Machine-learning estimates, not calculations

ML-HSE gives a pair made of a Mo substitutional on Ge and a Hf substitutional on Ge in α-quartz GeO2 [P3121, no. 152] (remark: shallow levels aren't counted) a transition level below conduction band (+2/+1) of 2.85 eV.
ML-HSE predicts that As on O's site next to N on O's site in monoclinic HfO2 [P21/c] (remark: shallow levels aren't counted) has a transition level below conduction band (+2/+1) of 3 eV.
ML-estimated HSE gives a pair made of a Zr substitutional on Al and a W substitutional on Al in α-Al2O3 (remark: shallow levels aren't counted) a transition level below conduction band (-2/-3) of 0.44 eV.
ML-estimated HSE gives a pair made of the Na interstitial and a C substitutional on O in monoclinic Ga2O3 (remark: shallow levels aren't counted) a transition level below conduction band (+3/+1) of 2.22 eV.
ML-HSE gives a pair made of an O interstitial and a C substitutional on O in hexagonal La2O3 (remark: shallow levels aren't counted) a transition level below conduction band (0/-2) of 1.72 eV.
ML-HSE gives a pair made of a Sr substitutional on Zr and a Be substitutional on Zr in monoclinic ZrO2 [P21/c, no. 14] (remark: shallow levels aren't counted) a transition level below conduction band (0/-2) of 3.85 eV.